Learned estimates of DFT results for real and hypothetical materials (not simulated directly):

ZrCr2CoRh [Cmc21, #36]
functional: ML-r2SCAN
predicted energy band gap: 0.00 eV

CuBe2NTe4 [P-1, #2]
functional: ML-r2SCAN and r2SCAN+rVV10
ε_inf: 11.9

non-crystalline iron-aluminum-nitrogen (78 at.% Fe, 18 at.% Al and 4 at.% N, mass density 2.896 g cm⁻³)
functional: ML-r2SCAN+rVV10
remark: a learned potential made the glass
Young modulus: 222 GPa

Sr5TaN5 [Pbcm, #57]
functional: ML-r2SCAN
static k value: 15.5

NdMn4Si2 [Cmmm, #65]
functional: ML-r2SCAN+rVV10
rigidity modulus: 75 GPa

Ge/Al0.125Ga0.875As0.75Sb0.25 heterojunction on a (001) GaAs substrate
functional: ML-HSE06 + SOC
remark: this method failed a lab check
valence band offset Ev(first layer) − Ev(second layer): 0.27 eV

monolayer WSi2N4 on TiSe2
functional: ML-r2SCAN+rVV10 with HSE06 band edges
remark: this method failed a lab check
electron Schottky barrier: 2.32 eV

Sb(01-15) (R-3m) on a CuRhO2(01-12) (R-3m) substrate
functional: ML-r2SCAN+rVV10
remark: this method failed a lab check
W_sep: 1.02 J/m^2